crystal & symmetry & system & method & remark & result \\
\hline
ScGa on AlGaN2(000-1) & - & - & ML-r2SCAN with HSE06 band edges & this method failed a lab check & electron barrier 1.68 eV \\
cubic Ca-Rh compound Ca$_{2}$Rh(331) & Fm$\bar{3}$m, cubic & - & ML-r²SCAN & - & adsorption energy of N by r2SCAN -0.99 eV \\
tetragonal AgAlSe$_{2}$(101) grown on rhombohedral CuInO$_{2}$(01$\bar{1}$2) & - & - & ML-r2SCAN+rVV10 with HSE06 band edges & - & valence offset (film less substrate) 0.18 eV \\
NbH$_{2}$ on top of Si(110) & - & - & ML-r2SCAN with HSE06 band edges & this method failed a lab check & electron barrier 0.36 eV \\
BaBiO(BO3) & Pna21 & - & ML-r²SCAN & without LO-TO splitting & highest zone-center phonon frequency 1353 cm⁻¹ \\
ML BiOCl on a Ni(100) electrode & - & - & ML-r2SCAN+rVV10 & - & unrelaxed work of separation 0.72 J/m² \\
tetragonal CsCd$_{4}$P$_{3}$ (cesium cadmium phosphide) & P4/mmm, tetragonal & paired P-on-Cd and Cd-on-P antisites, charge: 0 & ML-r²SCAN & - & energy to exchange two nearby atoms 2.69 eV \\
monoclinic La$_{8}$Cl$_{3}$F$_{21}$(001) & C2, monoclinic & from the bulk band edges & ML-HSE06 & - & ionization potential 8.89 eV \\
tetragonal ZrNbN$_{2}$ (zirconium niobium nitride) & P4/nmm, tetragonal & (110) slab & ML-r²SCAN & - & surface energy 1.41 J/m² \\
tetragonal WO$_{3}$(001) grown on cubic SrSe(100) & - & - & ML-r2SCAN+rVV10 with HSE06 band edges & - & valence offset (film less substrate) -2.17 eV \\
orthorhombic AgGa$_{4}$Se$_{7}$ (silver gallium selenide) & Pmn2$_{1}$, orthorhombic & - & ML-r2SCAN+rVV10 & - & formation energy -0.51 eV per atom \\
orthorhombic LuNiS$_{3}$ (lutetium nickel sulfide) & Pnma, orthorhombic & - & ML-r2SCAN+rVV10 & - & formation energy -1.29 eV per atom \\
tetragonal V-Rh-Pt compound VRh$_{4}$Pt$_{4}$(103) & I4/mmm, tetragonal & - & ML-r²SCAN & - & adsorption energy of N by r2SCAN -1.05 eV \\
Ba4PtAg3 & Pmm2 & - & ML-r²SCAN & - & shear modulus 12.1 GPa \\
RhPtGa2 & P4/mmm & - & ML-r²SCAN & - & formation energy -0.59 eV per atom \\
O impurity in HCP Co at T = 400 K & - & - & ML-r²SCAN & - & free energy of segregation to grain boundaries -0.91 eV \\
ML WSSe (S side down) on a Sb(01$\bar{1}$2) electrode & - & - & ML-r2SCAN+rVV10 & - & unrelaxed work of separation 0.35 J/m² \\
amorphous In71Ge25Ga4 oxide & - & - & ML-r2SCAN+rVV10 & a learned potential made the glass & formation energy -1.79 eV/atom \\
(100)-oriented Ag2MgS2SiTe2 surface & C2, monoclinic & - & ML-RPBE & - & adsorption energy of O by RPBE 0.81 eV \\
tetragonal Sc$_{7}$Se$_{6}$Bi & P4/m, tetragonal & - & ML-r²SCAN & - & predicted band gap 0.00 eV \\
rhombohedral ordered Ba$_{0.5}$Ca$_{0.5}$O & R3m, rhombohedral & - & ML-r²SCAN & - & hole mass 2.05 m_e \\
tetragonal Y$_{2}$Ge$_{2}$O$_{7}$(001) deposited on rhombohedral Bi$_{2}$Se$_{3}$(0001) & - & - & ML-r2SCAN+rVV10 & this method failed a lab check & work of separation 0.32 J/m² \\
hexagonal Sc-Rh-Hg compound Sc$_{3}$Rh$_{2}$Hg$_{3}$ & P$\bar{6}$2m, hexagonal & - & ML-r²SCAN & - & plasma frequency 4.00 eV \\
Cu(111) coating on Zr-terminated Zr$_{2}$SnC(0001) & - & - & ML-r2SCAN+rVV10 & this method failed a lab check & work of separation 3.91 J/m² \\